* SnLa3O6 in R-3, No. 148, lanthanum–tin anti-site defect pair, charge: 0: ML-r²SCAN formation energy of a close antisite pair 0.4 eV
* SiMo4Pt7O24(110) surface in Pbcn, No. 60: ML-r2SCAN+U ionisation energy 6.4 eV
* AuIn2(111) contact to 1L tin monoxide: ML-r2SCAN+rVV10 with HSE06 band edges (remark: this method failed a lab check) Schottky barrier to the conduction band 1.7 eV
* amorphous MgO–P2O5–Al2O3 (78.8 mol% MgO, 14.5 mol% P2O5, 6.7 mol% Al2O3): ML-r2SCAN with HSE06's shift (remark: a learned potential made the glass; this method failed a lab check) predicted band gap energy by the Tauc method 5.6 eV
* NiSb2Na2O7 in R32, No. 155, Co-on-Sb substitution: ML-r2SCAN with HSE06 band edges (remark: further charges may be stable) transition level ε(-1/0) measured from the VBM 1.9 eV
* gold(111) on tungsten disilicide (001) (molybdenum disilicide type): ML-r2SCAN+rVV10 (remark: this method failed a lab check) W_sep 2.7 J m⁻²
* Mg8Cd7ZnO16 in P-1: ML-r2SCAN+D4 shear elastic modulus 84 GPa
* MgMn2Fe2P4O16 in Pm, No. 6: ML-r2SCAN+U (remark: without LO-TO splitting) maximum zone-center phonon frequency (no LO-TO splitting) 1187 cm⁻¹